At the ML-r2SCAN+rVV10 level, NpHBr₆ in C2/m shows an effective mass (holes) of 2.99 m_0.

According to ML-r2SCAN+rVV10, CuC8H16S4Br in I4 has an effective mass (holes) of 19.2 m_0.

According to ML-r2SCAN with HSE06 band edges, YB12 on β-Ga2O3(100) (remark: this method failed a lab check) has an E_c − E_F at the interface of 0.18 eV.

According to ML-r2SCAN+rVV10 with HSE06 band edges, a monoclinic HfZrO₄(001) [ferroelectric hafnia (100)]/cubic KMnF₃(111) heterostructure, coincidence cell 2 has a valence band offset of HfZrO₄ with respect to KMnF₃ of -1.38 eV.

According to ML-r2SCAN, AlSn in contact with a-ZrO₂ (remark: a learned potential made the glass) has an unrelaxed interfacial separation energy per unit area of 1.61 J/m^2.

According to ML-HSE06, the (011) surface plane of Li₅PCl₂ in Immm (from the bulk band edges) has an ionization energy of 3.95 eV.

According to ML-r2SCAN+rVV10, Ba3GaBi in C2/m has an E_form of -0.75 eV per atom.

At the ML-HSE06 level, KCu₃Zr₂O₆ in P2/m shows a clamped-ion dielectric permittivity ε(∞) of 4.21.

At the ML-r2SCAN level, Mg₅AlAg₂Au₂ in P1 shows a free-carrier plasma frequency of 5.73 eV.

At the ML-r2SCAN with HSE06's shift level, a-Hf₄₁Se₅₉ (remark: a learned potential made the glass; this method failed a lab check) shows a predicted Tauc gap energy E_T of 2.56 eV.

According to ML-r2SCAN with hybrid band edges, amorphous Si0.5Sm0.5O1.27N0.32 on InGaAs2 (remark: a learned potential made the glass; this method failed a lab check; 4f levels left out) has a conduction band discontinuity (Si₀.₅Sm₀.₅O₁.₂₇N₀.₃₂ minus InGaAs₂) of 3.10 eV.

At the ML-r2SCAN level, the (103) surface plane of Sc₄Mn₄Si₇ in I4/mmm shows a surface energy per unit area of 1.77 J/m^2.

At the ML-HSE06 + SOC level, Si0.46875Ge0.53125/Si0.8125Ge0.1875 on Si0.59375Ge0.40625(001) (remark: this method failed a lab check) shows a conduction band offset of Si₀.₈₁₂₅Ge₀.₁₈₇₅ with respect to Si₀.₄₆₈₇₅Ge₀.₅₃₁₂₅ of -0.28 eV.

At the ML-r2SCAN level, the (114) surface plane of TaRh₄Al₃ in I4/mmm shows a work function Φ of 4.79 eV.

According to ML-r2SCAN+rVV10, a two-layer NbOBr₂ slab (remark: this method failed a lab check) has an interfacial work of separation of 0.226 J/m^2.

At the ML-r2SCAN+rVV10 level, Sc₆WO₁₂ in R3̄ shows a m_e* of 6.3 m_0.